Surrogate-model predictions

formula	method	remark	result
I4/mmm Ba2SnO4(001) on C2/m Ga4GeO8(001)	ML-predicted r2SCAN+rVV10	-	work of interfacial separation 1 J/m^2
K(110) deposited on C(001) (diamond type)	ML-predicted r2SCAN+rVV10	this method failed its lab check	work of separation (WoS) 1 J/m^2
Pb(111) deposited on ζ-Fe2N-structured Mo2C(111)	ML-predicted r2SCAN+rVV10	this method has passed no lab check, and failed one on pairs that react	work of separation (WoS) 2.1 J/m^2
hexagonal LaCu2(10-11)/hexagonal Ta4AlC3(0001)	ML-predicted r2SCAN+rVV10	-	work of interfacial separation 3.1 J/m^2
cubic CsBr(110)/cubic Cu3VS4(110)	ML-predicted r2SCAN+rVV10	-	work of interfacial separation 0.6 J/m^2
cubic NaCl(100)/trigonal HfSe2(0001)	ML-predicted r2SCAN+rVV10	-	work of interfacial separation 0.2 J/m^2
cubic TaIr3(111)/cubic CoSi2(110)	ML-predicted r2SCAN+rVV10	-	work of interfacial separation 4.7 J/m^2
hexagonal MoN(10-10)/double perovskite Ca3WO6(001)	ML-predicted r2SCAN+rVV10	this method failed a lab check: work of separation	work of interfacial separation 2.4 J/m^2
Pnnm CrB4(001) on Fm-3m YH2(111)	ML-predicted r2SCAN+rVV10	-	work of interfacial separation 2.4 J/m^2
A15 Cr3Si(100)/tetragonal Ti4O5(100)	ML-predicted r2SCAN+rVV10	-	work of interfacial separation 3.2 J/m^2
rhombohedral Ni3S2(10-11)/tetragonal ZrAl3(001)	ML-predicted r2SCAN+rVV10	-	work of interfacial separation 2.5 J/m^2
cubic FeRh(110)/monoclinic Pt5Se4(001)	ML-predicted r2SCAN+rVV10	-	work of interfacial separation 2.2 J/m^2